## LiBa16Ag7Ac8O32 (I4/mmm)
ML-r²SCAN results
enthalpy of formation: -2.61 eV per atom

## monolayer BiOBr on TiS2
ML-r2SCAN+rVV10 with HSE06 band edges results
remark: this method failed a lab check
Schottky barrier height for electrons: 1.07 eV

## MgRhH2F8 (C2/m, monoclinic)
ML-r2SCAN+rVV10 results
enthalpy of formation: -2.20 eV per atom

## Sb3Se4Cl (Cc, monoclinic), (0 1 0)-oriented surface
ML-r²SCAN results
surface energy σ: 0.16 J/m²

## VCoP (Pnma, orthorhombic), (2 1 0)-oriented surface
an ML model of the study of adsorption in HSE06 (starting from r2SCAN's structures) results
energy of adsorption of CO from the Heyd–Scuseria–Ernzerhof (HSE06) functional: -2.09 eV

## C9H15NO4 (P-1, triclinic)
ML-HSE results
enthalpy of formation: -0.39 eV per atom

## iron tungstate (FeWO4) (P2/c, monoclinic)
ML-r2SCAN and r2SCAN+rVV10 results
static dielectric constant ε0: 17.3

## SrCaCd2O4 (R-3m, rhombohedral)
ML-HSE results
ε_inf: 4.03

## ZrSiSe/single-layer MoSe2
ML-r2SCAN+rVV10 results
unrelaxed work of separation W_sep: 0.29 J/m²

## Mg3CdHg2Se3S3 (P-1)
ML-r²SCAN results
hole effective mass: 1.05 m₀

## Li2RuO3 (C2/m)
ML-r2SCAN+U results
shear modulus G: 72 GPa

## Ho4GaS3 (Pm-3m)
ML-r2SCAN+rVV10 results
enthalpy of formation: -1.95 eV per atom